formula, space group, case, method, remark, result
Cd4V2O9, P-3c1, interstitial V, ML-HSE06, further charges may be stable, (+1/0) charge transition level above the VBM 2.46 eV
InAgSiSe₄, I4̄, at 300 kelvin, ML-r²SCAN+rVV10, -, isotopically pure κ_ph 1.83 W/m-K
RhNi₃Cu₈FeLu₁₀, I4mm, -, ML-r²SCAN, -, ΔH_f -0.32 eV per atom
amorphous Si₀.₅₇In₀.₄₃O₀.₂₃N₁.₀₄, -, -, ML-r²SCAN+rVV10, a learned potential made the glass, density 4.78 g/cm^3
MnSrSi₂Se₆, P1̄, -, ML-r²SCAN+U, -, shear modulus 18.0 GPa
"GaAs/GaSb interface, (110) orientation, at the in-plane lattice constant of AlAs₀.₅Sb₀.₅", -, -, ML-HSE06 + SOC, this method failed a lab check, conduction band offset (GaSb relative to GaAs) 0.71 eV
InP/AlP0.375Sb0.625 on InP(110), -, -, ML-HSE06 + SOC, this method failed a lab check, valence band offset (InP relative to AlP₀.₃₇₅Sb₀.₆₂₅) -0.49 eV
Ta3Zn3P4Os6Pt3, P1, (012) surface, ML-r²SCAN, -, WF 4.74 eV
"ZnO(0001)B/MoSi₂(001), coincidence cell 3", -, -, ML-r²SCAN+rVV10, this method failed a lab check, work of separation W_sep 2.95 J/m^2
crystalline PtTa on amorphous SiO2, -, -, ML-r²SCAN, a learned potential made the glass; this method failed a lab check, "effective gate work function φ_m,eff 4.45 eV"
"ScVO₄(100)/SrCO₃(001), coincidence cell 3", -, -, ML-r²SCAN+rVV10, this method failed a lab check, work of separation W_sep 0.73 J/m^2
PbSnP₂O₈, P2₁/c, -, "ML-HSE06, on the structure from r²SCAN", -, ion-clamped dielectric constant 3.10
ZnS, P3m1, "(11-20) surface, from the bulk band edges", ML-r²SCAN, -, ionization potential 6.29 eV
Sr(111) on a LiYF₄(112) (scheelite structure) substrate, -, -, ML-r²SCAN+rVV10, this method failed a lab check, work of separation W_sep 0.52 J/m^2
AlSr₂BaO₄F, I4/mcm, Ni_Al, ML-DD-RSH-CAM, further charges may be stable, (+1/0) charge transition level above the VBM 0.96 eV
TiIn₂NiO₆, R3, -, ML-r²SCAN+U+rVV10, -, ΔH_f -2.19 eV per atom
Si6Ge4C5, Pm-3m, (110) surface, ML-r²SCAN, -, WF 4.70 eV
Ir₂CrTi₃(1 0 2) slab, P4/mmm, -, ML-r²SCAN, -, WF 4.03 eV
PdCuAg, I4mm, -, ML-r²SCAN, -, shear modulus 41.7 GPa
Bi₅LaO₉, Cm, "O diffusion via vacancies, ion charge: -2, path: the easiest", ML-r²SCAN on a learned potential's paths, -, E_m 0.53 eV
Mg₆In₅Sn₄Ge₂Pd, Cm, -, ML-r²SCAN, -, bulk elastic modulus 50.6 GPa
Li3Zn2Be8B3O16, Pc, -, ML-r²SCAN, -, shear modulus 116 GPa
Pd(111) on an Y₂SiO₅(1̄11) (X2 oxyorthosilicate structure) substrate, -, -, ML-r²SCAN+rVV10 with HSE06 band edges, -, barrier height Φ_Bn 3.69 eV
TcPd₁₅O₁₅Se₄Te₈F(0 1 0) slab, Pm, -, ML-r²SCAN, -, surface energy γ 0.57 J/m^2